formula, theory, valence band offset E_v(film) − E_v(substrate) [eV]
film of monoclinic Ta₂O₅ (100) on rhombohedral SrCN₂ (011̄2), ML-r2SCAN+rVV10 with HSE06 band edges, -1.93
R-3m TlSbTe2(10-14) on R-3m Sb2Te2Se(0001), ML-r2SCAN+rVV10 with HSE06 band edges, 0.31
film of tetragonal Ba₃SiO₅ (112) on cubic CdSe (110), ML-r2SCAN+rVV10 with HSE06 band edges, 0.45
film of rhombohedral Sb₂Te₃ (0001) on orthorhombic Ag₃AsS₄ (010), ML-r2SCAN+rVV10 with HSE06 band edges, 1.08
film of palmierite-type Ba₃V₂O₈ (011̄2) on rhombohedral SrCN₂ (011̄2), ML-r2SCAN+rVV10 with HSE06 band edges, -1.83
"film of cubic PbSe (100) on cubic SrTe (100), lattice match 2", ML-r2SCAN+rVV10 with HSE06 band edges, 0.58
film of orthorhombic SrZrO₃ (010) on orthorhombic CaSc₂O₄ (100), ML-r2SCAN+rVV10 with HSE06 band edges, -0.32
film of tetragonal Sr₂ZnN₂ (001) on hexagonal K₃As (0001), ML-r2SCAN+rVV10 with HSE06 band edges, 0.05